1. rhombohedral Sn$_{7}$SiO$_{16}$ [#155]: ML-r2SCAN electron effective mass 0.27 m_e